Learned estimates of DFT results for possibly hypothetical materials (not first-principles results)

With ML-r²SCAN+rVV10, we obtain for Mg₂BeS₃ [#44] a mean κ_lat at room temperature with no phonon–isotope scattering (r2SCAN phonon BTE) of 20.5 W/(m K).
Calculations on La3BiS6 [Cmcm] (temperature: 300) with ML-r2SCAN yield a mean κ_lat at room temperature with no phonon–isotope scattering (r2SCAN phonon BTE) of 1.78 W/(m K).
With ML-r2SCAN, we obtain for the (110) surface of YMgHg2 [Fm-3m] an E_vac − EF of 3.86 eV.
With ML-r²SCAN+rVV10, we obtain for PdPtW₄S₁₀O₂ [#47] a modulus of rigidity of 28.6 GPa.
With ML-r2SCAN, we obtain for Cu₄O(PO₄)₂ [#62] an effective mass of electrons of 10.5 m_0.
Calculations on the O vacancy (VO) in AuPaO₄ [#140] (at the chemical potential limit most favorable to the defect) with ML-r²SCAN with HSE06 band edges (remark: further charges may be stable) yield a defect formation energy with EF halfway between the VBM and CBM of 1.89 eV.
With ML-r2SCAN, we obtain for Rb₆Ga₁₃Ge₁₃As₈ [#152] a bulk modulus K of 51.3 GPa.
With ML-r2SCAN, we obtain for the (001) surface of Ir3Al4 [C2/m] a meta-GGA (r2SCAN) adsorption energy for *O of -0.58 eV.
Calculations on the (103) facet of TaSi₃Pd₁₂ [#129] with ML-r2SCAN yield an E_vac − EF of 4.72 eV.
With ML-r2SCAN, we obtain for the (001) surface of IrAsP [P21/c] a surface energy of 1.47 J/m².
Calculations on Cs₂BiGa₉ [#119] with ML-r2SCAN yield an effective mass of electrons of 0.175 m_0.
Calculations on C on the O site (CO) in Au₂(SeO₃)₂(SeO₄) [#36] with ML-r²SCAN+rVV10 with HSE06 band edges (remark: further charges may be stable) yield a charge-state transition level (+/0) referenced to the VBM of 1.75 eV.
With ML-r2SCAN, we obtain for NpO2 [Fm-3m] a modulus of rigidity of 87 GPa.
Calculations on Cd₅I₂O₁₂ [#146] with ML-r2SCAN yield a heat of formation of -0.90 eV atom⁻¹.
With ML-r²SCAN+rVV10, we obtain for P6/mmm YCu₅(10-10) on a Pmc2₁ AlInN₂(100) [wurtzite (11-20)] substrate (remark: this method failed a lab check) a W_sep of 2.72 J/m².
Calculations on Sc₅TiB₈O₂ [#10] with ML-r2SCAN yield an estimated band-gap energy of 0.00 eV.
Calculations on CdSnP₁₄ [#173] with ML-r2SCAN yield a mean κ_lat at room temperature with no phonon–isotope scattering (r2SCAN phonon BTE) of 2.03 W/(m K).
With ML-r²SCAN, quasi-harmonic to first order, we obtain for RhRu4 [I4/m] a mean linear thermal expansion coefficient at room temperature from r2SCAN of 6.9 ppm/°C.
Calculations on Dy₂Cd₇ [#164] with ML-PBEsol yield a heat of formation of -0.24 eV atom⁻¹.
Calculations on the In₀.₅₆₂₅Al₀.₁₂₅Ga₀.₃₁₂₅P/GaP₁₋ₓSbₓ (x = 0.5) heterojunction on a (001) AlP substrate with ML-HSE06 + spin-orbit coupling (remark: this method failed a lab check) yield a conduction band offset of GaP₀.₅Sb₀.₅ with respect to In₀.₅₆₂₅Al₀.₁₂₅Ga₀.₃₁₂₅P of -0.10 eV.
Calculations on K₃PbCl₂F₆ [#221] with ML-r2SCAN yield an estimated band-gap energy of 0.00 eV.
With ML-r2SCAN, we obtain for crystalline Ti3HfN4 on amorphous HfO2 (remark: a learned potential made the glass) an unrelaxed work of separation of 2.01 J/m².
With ML-r2SCAN, we obtain for BaSrMg4N4 [Pmn21] an ion-clamped dielectric constant of 5.76.
Calculations on amorphous Si96Y4 oxide with ML-r²SCAN+rVV10 (remark: a learned potential made the glass) yield a volumetric mass density of 2.33 g/cm³.
Calculations on the Al₀.₃₁₂₅Ga₀.₆₈₇₅As₀.₁₂₅Sb₀.₈₇₅/In₀.₅Al₀.₀₆₂₅Ga₀.₄₃₇₅As heterojunction on a (001) InP substrate with ML-HSE06 + spin-orbit coupling (remark: this method failed a lab check) yield a valence band offset of Al₀.₃₁₂₅Ga₀.₆₈₇₅As₀.₁₂₅Sb₀.₈₇₅ with respect to In₀.₅Al₀.₀₆₂₅Ga₀.₄₃₇₅As of 0.66 eV.
Calculations on Rh₂CuAl [#123] with ML-r2SCAN yield a room-temperature resistivity of 8.5 micro-ohm cm.
With ML-r2SCAN, we obtain for the (210) facet of MgTiIrZn [#216] a meta-GGA (r2SCAN) adsorption energy for *N of -1.68 eV.
Calculations on the (101) surface of CeFe6Ga6 [Immm] with ML-r2SCAN yield an E_vac − EF of 4.06 eV.
With ML-r²SCAN+rVV10 with HSE06 band edges, we obtain for the Pnma BaI₂(100)/Cmce Bi₂TeO₆(010) interface a valence band offset of BaI₂ with respect to Bi₂TeO₆ of 1.46 eV.
Calculations on the (111) facet of Ba₂Mg₂Sn₃Pd₅Rh₆ [#47] with ML-RPBE yield a CH₃ adsorption energy (RPBE) of 0.57 eV.
With ML-r²SCAN with HSE06 band edges, we obtain for Nb on Al's site in In2Al3N5 [P63mc] (remark: further charges may be stable) a charge-state transition level (+/0) referenced to the VBM of 2.04 eV.
Calculations on CsGeNbS₅ [#2] with ML-r²SCAN+rVV10 yield a mh of 2.08 m_0.